Estimates for ideal, clean interfaces

ML-estimated r2SCAN+rVV10 run on tetragonal MnAl(001) on B2 TbMg(111) finished: work of separation (WoS) = 2.6 J/m^2
ML-estimated r2SCAN+rVV10 run on tetragonal Ba4As2O(001) on tetragonal Sr2ZnN2(001) finished: work of separation (WoS) = 0.7 J/m^2
ML-estimated r2SCAN+rVV10 run on P-3m1 CaI2(0001) on P-1 CaGe2O5(010) finished: work of separation (WoS) = 0.2 J/m^2
ML-estimated r2SCAN+rVV10 run on hexagonal Al5C3N(0001) on hexagonal AgCoO2(0001) finished: work of separation (WoS) = 1.9 J/m^2
ML-estimated r2SCAN+rVV10 run on α-MoGe2(101) on L12 Ni3Si(100) finished: work of separation (WoS) = 4.6 J/m^2
ML-estimated r2SCAN+rVV10 run on hexagonal Tm(0001) on cubic RhSi(110) finished: work of separation (WoS) = 3.7 J/m^2
ML-estimated r2SCAN+rVV10 run on rhombohedral Bi(0001) on cubic HfW2(111) finished: work of separation (WoS) = 2.7 J/m^2
ML-estimated r2SCAN+rVV10 run on trigonal MgBe2N2(10-11) on orthorhombic CsS(011) finished: work of separation (WoS) = 0.3 J/m^2
ML-estimated r2SCAN+rVV10 run on Pb(111) on Si-terminated Mo3Si(110) (remark: this method has passed no lab check, and failed one on pairs that react) finished: interfacial cleavage energy = 1.3 J/m^2
ML-estimated r2SCAN+rVV10 run on rhombohedral CsICl2(10-11) on zinc-blende ZnTe(110) finished: work of separation (WoS) = 0.5 J/m^2
ML-estimated r2SCAN+rVV10 run on tetragonal MoSi2(101) on tetragonal Ni3P(110) finished: work of separation (WoS) = 3.3 J/m^2
ML-estimated r2SCAN+rVV10 run on Fe(110) on Ta3N5(110) (remark: this method failed its lab check) finished: interfacial cleavage energy = 2.4 J/m^2
ML-estimated r2SCAN+rVV10 run on P63/mmc WB2(0001) on P4/mmm K2PdCl4(100) (remark: this method failed a lab check: work of separation) finished: work of separation (WoS) = 0.3 J/m^2
ML-estimated r2SCAN+rVV10 run on fcc Pt(111) on orthorhombic SrSn(010) finished: work of separation (WoS) = 2.4 J/m^2
ML-estimated r2SCAN+rVV10 run on pyrite-type PdSb2(100) on hexagonal SrPd5(0001) finished: work of separation (WoS) = 2.7 J/m^2
ML-estimated r2SCAN+rVV10 run on P6/mmm TaB2(10-11) on P-3m1 Mg3Sb2(10-11) (remark: this method failed a lab check: work of separation) finished: work of separation (WoS) = 1 J/m^2
ML-estimated r2SCAN+rVV10 run on rhombohedral Sb2TeSe2(0001) on rhombohedral RbYS2(0001) finished: work of separation (WoS) = 0.3 J/m^2
ML-estimated r2SCAN+rVV10 run on monoclinic NbSb2(20-1) on tetragonal Ba2PbO4(110) (remark: this method failed a lab check: work of separation) finished: work of separation (WoS) = 1.2 J/m^2
ML-estimated r2SCAN+rVV10 run on V(110) on Bi2O3(−101) (remark: this method failed a lab check: a work of adhesion's change between two substrates) finished: interfacial cleavage energy = 3.2 J/m^2
ML-estimated r2SCAN+rVV10 run on F-43m LiZnN(100) on P2/c InTaO4(11-1) finished: work of separation (WoS) = 1.1 J/m^2
ML-estimated r2SCAN+rVV10 run on cubic VH2(111) on tetragonal Y2BiO2(103) finished: work of separation (WoS) = 1.2 J/m^2
ML-estimated r2SCAN+rVV10 run on trigonal Ag2F(10-10) on orthorhombic Cr3C2(100) finished: work of separation (WoS) = 2.8 J/m^2
ML-estimated r2SCAN+rVV10 run on cubic GeTe(111) on InSe(0001) (P-6m2) finished: work of separation (WoS) = 0.3 J/m^2
ML-estimated r2SCAN+rVV10 run on cubic KCl(100) on tetragonal Cu2HgSiTe4(001) finished: work of separation (WoS) = 0.3 J/m^2
ML-estimated r2SCAN+rVV10 run on hexagonal HfB2(10-11) on tetragonal Ga2AsP(112) [zincblende (110)] (remark: this method failed a lab check: work of separation) finished: work of separation (WoS) = 1.8 J/m^2
ML-estimated r2SCAN+rVV10 run on Sb(0001) on ZrC(001) (remark: this method has passed no lab check, and failed one on pairs that react) finished: interfacial cleavage energy = 0.8 J/m^2
ML-estimated r2SCAN+rVV10 run on Pm-3m NdCd(111) on P-3m1 Ge2As2Te5(0001) (remark: this method failed a lab check: work of separation) finished: work of separation (WoS) = 2 J/m^2
ML-estimated r2SCAN+rVV10 run on orthorhombic SrHfO3(010) on tetragonal Ba2ZnN2(001) finished: work of separation (WoS) = 2.9 J/m^2
ML-estimated r2SCAN+rVV10 run on hexagonal Ta4AlC3(0001) on cubic LaRu2(100) finished: work of separation (WoS) = 4.1 J/m^2
ML-estimated r2SCAN+rVV10 run on cubic ErSb(100) on rutile RuO2(110) finished: work of separation (WoS) = 2.5 J/m^2
ML-estimated r2SCAN+rVV10 run on Pm-3m LaZn(110) on I4/mmm SrGa4(112) finished: work of separation (WoS) = 1.7 J/m^2
ML-estimated r2SCAN+rVV10 run on orthorhombic antiperovskite Sr3SiO(100) on cubic SiGe(110) finished: work of separation (WoS) = 1.5 J/m^2